These calculated values have been blurred a little, so none is exact

1. diamond, K_int in the +1 charge state: approximate HSE06 migration barrier (in all three dimensions) 2.99 eV
2. Cu2O [Pn-3m], diffusing B interstitials in the +1 charge state, cuprite: approximate r2SCAN (remark: The r2SCAN search in the smaller supercell gave a path whose top lies 0.4 eV above this path's highest saddle in that same cell; At the lowest form or the saddle a carrier is only weakly bound, and spreads over much of the supercell; The lowest form's or the saddle's largest moves, in the smaller cell and then in HSE06, add up to over 0.8 Å, so HSE06's value is less sure) diffusion barrier (in all three dimensions) 1.42 eV
3. rhombohedral YOF, -2 state of Zr on Y moving with a neighbouring V_Y: approximate r2SCAN (remark: In r2SCAN the search met a form with two or more host atoms on other elements' sites, 3.0 eV under the path's top) migration barrier (within the (0 0 1) plane) 3.38 eV
4. LiTaO3 [R3c], Pd migration by the interstitial mechanism, rhombohedral, charge +2, unpaired electrons: 2: approximate r2SCAN (remark: If the spin changes on the way, to 0 unpaired electrons, the barrier in r2SCAN could be as low as 1.75 eV; If the spin changes on the way, to 0 unpaired electrons, the barrier in HSE06 could be as low as 1.71 eV) hopping barrier for long-range diffusion (in all three dimensions) 1.93 eV